Crystal; Symmetry; Case; Method; Remark; Result
CuAu (101)/TiO2-terminated SrTiO3 (001); -; -; ML-r²SCAN+rVV10 with HSE06 band edges; -; n-SBH 0.42 eV
tetragonal Pb2ZrTiO6 (100) [perovskite (110)] deposited on hexagonal InN (11-20); -; -; ML-r²SCAN+rVV10 with HSE06 band edges; -; barrier height for holes going from Pb2ZrTiO6 to InN -0.59 eV
Ir (111)/Mo2N (001); -; -; ML-r²SCAN+rVV10; this method failed a lab check; interface separation energy 4.25 J m-2
O25SbSc29Si7; Imm2; -; ML-DFT-HSE06; -; predicted bandgap 0.00 eV
Rb2Ge2O3; Pnma; -; ML-DFT-r2SCAN; -; ion-clamped dielectric constant (r²SCAN) 3.14
N4YZr4; Cm; -; ML-r²SCAN+rVV10; -; plasma energy 3.42 eV
amorphous Sb32As38O26Se4; -; -; ML-r²SCAN+D3; a learned potential made the glass; ΔE_form -0.34 eV atom⁻¹
R-3m MoB2(10-14) on P42/mnm SnO2(100); -; -; ML-r²SCAN+rVV10 with HSE06 band edges; this method failed a lab check; n-SBH -0.34 eV
Cr4Mn3RhSe12; R-3; -; ML-r²SCAN+rVV10; -; plasma energy 1.26 eV
Ir7Zn(110) surface; Fm-3m; -; ML-DFT-r2SCAN; -; surface energy σ 2.73 J m-2
Ca2Au4Zn3; Cmce; (010) surface; ML-RPBE; -; RPBE-calculated hydrogen adsorption energy ΔE_H* 0.01 eV
InPt4Sn3Zr2; Pmc2_1; -; ML-DFT-r2SCAN; -; predicted bandgap 0.00 eV
F6RhY; Fm-3m; -; ML-r²SCAN+U; -; bulk elastic modulus 96 GPa
Cs6Fe3HfTe12V2(31-1) surface; Cc; from the bulk band edges; ML-r²SCAN+rVV10; -; VBM depth below vacuum 4.07 eV
YCrSbO6; Cc; -; ML-r²SCAN+U; -; conduction-band effective mass 11.9 m_0
SrNb2O6 (strontium metaniobate); Pbcn; -; ML-DFT-HSE06; -; optical permittivity ε_opt 3.95
AgCr2GaO8; P-3; -; ML-DFT-r2SCAN; -; low-frequency dielectric constant 9.2
S4SrY2; Pnma; -; ML-DFT-HSE06; -; optical permittivity ε_opt 5.23
ORb2Se2Si; C2/m; -; ML-DFT-HSE06; -; predicted bandgap 3.80 eV
amorphous As24Ge16Te46S14; -; -; an ML model of a learned potential; -; ρ_mass 4.81 g/cm³
interface of In0.4375Ga0.5625P with GaAs0.125P0.875 on a (110) InP substrate; -; -; ML-HSE06 + SOC; this method failed a lab check; barrier height for electrons going from In0.4375Ga0.5625P to GaAs0.125P0.875 -0.06 eV
Ba6NiPd; Immm; vacancy-mediated barium self-diffusion, path: the easiest; ML-r²SCAN on a learned potential's paths; -; barrier height for migration 0.41 eV
MgSiN2 (magnesium silicon nitride); Pna2_1; single Mg ↔ Si site swap, charge: 0; ML-DFT-r2SCAN; -; energy required to interchange two atoms on nearby lattice sites 3.14 eV
interface of Si with Si0.8125Ge0.1875 on a (001) Si0.21875Ge0.78125 substrate; -; -; ML-HSE06 + SOC; this method failed a lab check; barrier height for holes going from Si to Si0.8125Ge0.1875 -0.09 eV